A fitted model's guesses for real and hypothetical materials (not first-principles results)

When melt-quenched amorphous H-C-Si (35 at.% C and 21 at.% Si, balance H, ρ = 2.255 g/cm³) is calculated with ML-DFT (r2SCAN) (remark: a learned potential made the glass), the ε(0) is 6.8.

We ran ML-r2SCAN with HSE06 band edges on the Yb<sub>3</sub>Ge<sub>5</sub>/GaP(110) interface (remark: this method failed a lab check) and found that its Schottky barrier height for electrons is 1.1 eV.

We ran ML-r2SCAN+rVV10 on amorphous C60Ta30Zr10 oxide (remark: a learned potential made the glass) and found that its elastic modulus is 60 GPa.

When a hydrogen interstitial (H<sub>i</sub>) in MgCu<sub>2</sub>GeTe<sub>4</sub> (I-42m) is calculated with ML-hybrid DFT (HSE06) (remark: further charges may be stable), the (1+/0) defect level above the top of the valence band is 0.6 eV.

When the (001) surface of HoCo2Ga (Pmma) is calculated with ML-RPBE, the energy of nitrogen adsorption with the revised Perdew–Burke–Ernzerhof (RPBE) functional is -0.3 eV.

When a tellurium vacancy (VTe) in InSbTe (Pm) is calculated with ML-hybrid DFT (HSE06) (remark: further charges may be stable), the (0/1-) defect level above the top of the valence band is 1.1 eV.

We ran ML-r2SCAN+rVV10 with HSE06 band edges on cubic ZrOS(110) with a hexagonal YSi<sub>2</sub>(11-20) overlayer (remark: this method failed a lab check) and found that its Schottky barrier height for electrons is 0.8 eV.

We ran ML-r2SCANh on TlRb<sub>2</sub>SbO<sub>3</sub> (P2<sub>1</sub>3) and found that its static k value is 9.